Estimated by a model fitted to DFT

Calculations on a Se_C substitution next to a Se_C substitution in cubic diamond (C) with ML-HSE06 yield a stabilization energy of the pair in Se_C(0) + Se_C(0) + e⁻ → Se_C–Se_C(-1) of 1.8 eV.

With ML-HSE06, we obtain for an empty O lattice site with substitutional Zn on the Hf site as its nearest neighbour in Hf0.5Zr0.5O2 in hafnia's polar orthorhombic form, with Hf and Zr in alternate (001) planes a pair binding energy for a Fermi level at mid-gap of 1.75 eV.

With ML-predicted HSE06, we obtain for a vacant Hf site beside a Se_O substitution in polar orthorhombic HfO2 a complex binding energy, Se_O(+2) + v_Hf(-2) → Se_O–v_Hf(0) of 5.43 eV.

Calculations on Fe substituting for Ti directly beside a single Ta atom replacing Sr in tetragonal SrTiO3 [I4/mcm] with estimated HSE06 yield a binding energy (positive if they attract) (Fe_Ti(0) + Ta_Sr(+3) → Fe_Ti–Ta_Sr(+3)) of 0.2 eV.

Calculations on an interstitial Li atom as a nearest neighbour of the C monovacancy in 4H-SiC [P63mc] with surrogate HSE06 yield a binding energy at E_F = mid-gap of 1.21 eV.

With estimated HSE06, we obtain for the S_O-F_i complex in quartz (SiO2) [P3221] a complex binding energy, S_O(+1) + F_i(0) → S_O–F_i(+1) of 3.21 eV.

Calculations on one Cu atom in place of a host Y atom paired with substitutional Mg on the Y site at nearest-neighbour distance in bixbyite Y2O3 with ML-HSE06 yield a binding energy evaluated at mid-gap of -0.13 eV.

With estimated HSE06, we obtain for a complex of Sr occupying one La site and Ta on the Al sublattice at nearest-neighbour separation in rhombohedral LaAlO3 [R-3c] a pair binding energy at total charge -1 of 0.14 eV.

Calculations on Al on the Zr site paired with an extra, interstitial Cl atom in monoclinic ZrO2 with surrogate HSE06 yield an energy released by the reaction Al_Zr(-1) + Cl_i(-1) → Al_Zr–Cl_i(-2) of 0.57 eV.

Calculations on a nearest-neighbor pair of Si substituting for Ga and Ba replacing a Ga atom in wurtzite GaN [P63mc] with estimated HSE06 yield a binding energy (positive if they attract) (Ba_Ga(-1) + Si_Ga(+1) → Ba_Ga–Si_Ga(0)) of 0.78 eV.

With estimated HSE06, we obtain for beryllium in place of one zinc atom next to strontium replacing a gallium atom in InGaZnO4 [P2/m] (an ordered alloy) a binding energy (Fermi level at mid-gap) of 0.35 eV.

Calculations on In in place of one Ga atom paired with La at a Ga site in zinc-blende GaAs with ML-predicted HSE06 yield a binding energy of the pair in charge state 0 of -0.03 eV.

With ML-predicted HSE06, we obtain for La on In's site next to P on In's site in CuAu-I ordered InGaAs2 [P-4m2] (an ordered alloy) a neutral complex dissociation energy of 0.33 eV.

With ML-predicted HSE06, we obtain for substitutional Se on the O sublattice paired with a Mg vacancy in MgO [Fm-3m] an energy gain upon Se_O(+1) + v_Mg(0) → Se_O–v_Mg(+1) of 4.55 eV.

Calculations on Ga on P's site next to La on In's site in zinc-blende InP with ML-estimated HSE06 yield a binding energy for E_F pinned at the conduction band's bottom of -0.09 eV.

With ML-predicted HSE06, we obtain for the C_O-Se_O pair in alpha-Al2O3 [R-3c] a stabilization energy of the pair in C_O(-2) + Se_O(0) → C_O–Se_O(-2) of 0.75 eV.

Calculations on the Be_i-C_i pair in germanium with ML-estimated HSE06 yield a neutral-state association energy of 1.95 eV.

With ML-HSE06, we obtain for the Ba_In-Ge_In complex in cubic In2O3 a binding energy (positive if they attract) (between neutral defects) of 2.59 eV.

With ML-predicted HSE06, we obtain for a single Ca atom replacing Si immediately neighbouring a single Ge atom replacing Si in β-Si3N4 a binding energy (positive if they attract) (between neutral defects) of 0.23 eV.

Calculations on a nearest-neighbor pair of a nitrogen atom at an interstitial site and an In_Zn substitution in wurtzite ZnO [P63mc] with estimated HSE06 yield a reaction energy gain for In_Zn(+1) + N_i(0) → In_Zn–N_i(+1) of 0.05 eV.

With estimated HSE06, we obtain for the first-neighbour pair formed by the Al-on-Hf substitution and the Si-on-Hf substitution in hafnon, HfSiO4 a binding energy (positive if they attract) (Al_Hf(-1) + Si_Hf(-1) → Al_Hf–Si_Hf(-2)) of 0.04 eV.

Calculations on a cobalt atom at an interstitial site beside a tin atom occupying an aluminum site in 2H-AlN with ML-predicted HSE06 yield a binding energy (attraction positive) for Sn_Al(-1) + Co_i(-1) → Sn_Al–Co_i(-2) of 0.83 eV.

Calculations on Hf on W's site next to N on Se's site in bulk 2H-WSe2 with ML-HSE06 yield a neutral binding energy of 0.47 eV.

Calculations on Cu on Zr's site next to P on Si's site in ZrSiO4 [I41/amd] with estimated HSE06 yield a fixed-charge binding energy for Cu_Zr(-2) + P_Si(+1) → Cu_Zr–P_Si(-1) of 1 eV.

With surrogate HSE06, we obtain for an O_S substitution next to interstitial S in 2H-MoS2 a pair binding energy for a Fermi level at the valence band's top of 0.59 eV.

With ML-estimated HSE06, we obtain for the first-neighbour pair formed by the Ag_Si substitutional defect and In substituting for Si in diamond cubic Si a reaction energy gain for Ag_Si(+1) + In_Si(-1) → Ag_Si–In_Si(0) of 1.37 eV.

With ML-HSE06, we obtain for an interstitial C atom directly beside a single N atom replacing O in rutile GeO2 a complex binding energy with E_F at the valence band's top of -0.52 eV.

Calculations on the Si_Ga-Y_Ga pair in zinc-blende GaP with ML-HSE06 yield a binding energy of the complex formed via Si_Ga(+1) + Y_Ga(0) → Si_Ga–Y_Ga(+1) of 0.11 eV.

With ML-predicted HSE06, we obtain for a complex of indium substituting for calcium and a tungsten atom occupying a calcium site in fluorite CaF2 an energy gain upon In_Ca(-1) + W_Ca(0) → In_Ca–W_Ca(-1) of 0.95 eV.

With surrogate HSE06, we obtain for the Ga interstitial adjacent to a single C interstitial in β-Ga2O3 a binding energy in the neutral charge state of 1.23 eV.

With estimated HSE06, we obtain for a Be atom occupying a Si site paired with an O_Si substitution in SiGe, ordered as zinc blende (the real alloy is random) a binding energy, neutral complex from neutral partners of 1.87 eV.

Calculations on a single Nb atom replacing W immediately neighbouring Y at a site normally held by W in tungstenite (WS2) [P63/mmc] with surrogate HSE06 yield a binding energy, neutral complex from neutral partners of 0.3 eV.